The following values are all machine-learning estimates of the named functional's results, rather than calculations or measurements. Some random noise has been added.

The surrogate r²SCAN+rVV10 functional places the relaxed work of adhesion for a layer of TiAl (101) on a substrate of TaN-terminated Ta2N (11-21) (ε-Fe2N structure) with N impurities at 1.4e15 cm⁻² sandwiched between them (remark: this method has passed no lab check, and failed one on pairs that react) at 3.04 J/m^2.
For an interstitial Li atom sitting between the a-HfO2 film and the Ge (100) surface (remark: an idealized interface; a learned potential made the glass), we find the surrogate r²SCAN best-site segregation energy to be -2.5 eV.
For a system consisting of a P(Se)-Scᵢ pair in 2H-tungsten(IV) selenide, the surrogate HSE06 pair binding energy (energy cost of separating the pair) for neutral defects is about 2.2 eV.
For Ti on La's site next to interstitial Zr in hexagonal La2O3 (P-3m1), we find the surrogate HSE06 complex binding energy (neutral pair from neutral constituents, energy released on pairing) to be 1.4 eV.
Checked the surrogate HSE06 Eb (neutral pair from neutral constituents, isolated defects minus complex) for the Feᵢ–Si_O complex in cubic scandium oxide (No. 206) and got 3.55 eV.
Evaluating the interface segregation energy for the H_i defect at the buried interface of La (fcc)-covered Si (110) (remark: an idealized interface) with surrogate r²SCAN gives about -1.6 eV.
The surrogate HSE06 data give the binding energy (positive if they attract) (between neutral defects) for Mg on Ge's site next to interstitial Sc in rutile GeO2 (P42/mnm) as 5.8 eV.
Next is a single Co interstitial at the plane of contact between ScIr and Si (110) (remark: an idealized interface), where surrogate r²SCAN puts the best-site segregation energy (interface minus semiconductor interior) at -1.5 eV.
